Calculated results with some random noise added

Within approximate HSE06, one O atom in an interstitial position with B on the C sublattice as its nearest neighbour in 4H-SiC is found to have a E(+2/+1) − E_VBM of 0.72 eV.
A complex of one N atom in place of a host O atom and Al at a site normally held by Ti at nearest-neighbour separation in anatase TiO2 was studied in approximate HSE06, where its transition level above valence band (+4/+1) equals 2.51 eV.
Within approximate HSE06, a single Al atom replacing Zr in the first coordination shell of the Ti-on-Hf substitution in HfZrO4 [Pc] (an ordered alloy) (remark: the host may rearrange around Al_Zr–Ti_Hf(+1)) is found to have a ε(+1/0) referenced to the valence band edge of 1 eV.
The O_i-O_i complex in bixbyite Y2O3 was studied in approximate HSE06, where its +2/+1 level, VBM-referenced equals 0.41 eV.
Se on Si's site next to interstitial O in diamond cubic Si was studied in approximate HSE06, where its transition level above valence band (+2/+1) equals 0.8 eV.
Substitutional C on the Ge site with a vacancy on the Ge sublattice as its nearest neighbour in diamond-cubic Ge [Fd-3m] was studied in approximate HSE06 (remark: at or just beyond a band edge in HSE06), where its transition level for -3/-4 relative to the VBM equals 0.34 eV.
Ca on Ga's site next to Mn on Ga's site in α-GaN was studied in approximate HSE06, where its transition level above valence band (0/-1) equals 1.49 eV.
Ti on the Hf sublattice adjacent to Y occupying one Hf site in baddeleyite-type HfO2 was studied in approximate HSE06, where its 0/-1 charge-state transition energy above the VBM equals 0.54 eV.